Surrogate-model predictions for known or invented materials (not first-principles results):

compound; space group; system; theory; remark; result
monoclinic KAlSeS; C2/m; -; ML-r²SCAN+rVV10; -; B_0 24.0 GPa
half-Heusler NbIrSn; -; -; ML-r2SCAN meta-GGA; -; shear modulus of elasticity 78 GPa
NbCr5GaRh; Cm; -; ML-r2SCAN meta-GGA; -; free-carrier plasma frequency 2.15 eV
a-As42Sb19Si7Te24Se8; -; -; an ML model of a learned potential; -; specific mass 5.12 g/cm^3
orthorhombic NbIn3; Pmmn; In_Nb–Nb_In double antisite, charge: 0; ML-r2SCAN meta-GGA; -; energy required to interchange two atoms on nearby lattice sites 2.30 eV
triclinic ordered SrFe4Te1.75Se5.25; P-1; -; ML-r2SCAN meta-GGA; -; estimated energy band gap 0.48 eV
hexagonal LaCo3B2; P6/mmm; -; ML-r2SCAN meta-GGA; -; B_0 195 GPa
hexagonal zirconium (Zr); P63/mmc; dilute La impurity; ML-r2SCAN meta-GGA; -; heat of solution ΔH_sol from the pure element 0.73 eV
IrCu2Al7; P4/mnc; (103) surface; ML-r2SCAN meta-GGA; -; surface energy per unit area 1.47 J/m²
a-Ge0.5Ta0.5O1.93N0.21 on gallium nitride; -; -; ML-r²SCAN with hybrid band edges; "a learned potential made the glass; this method failed a lab check"; ΔE_c (Ge0.5Ta0.5O1.93N0.21 relative to GaN) 1.31 eV
lanthanum aluminate (10−14)–beryllium(0001) interface; -; -; ML-r²SCAN+rVV10 with HSE06 band edges; -; E_c − E_F at the interface 1.48 eV
In0.625Al0.375As0.5625P0.4375/GaAs0.8125Sb0.1875 on In0.75Ga0.25P(001); -; -; ML-HSE06 + SOC; this method failed a lab check; ΔE_c (GaAs0.8125Sb0.1875 relative to In0.625Al0.375As0.5625P0.4375) -0.22 eV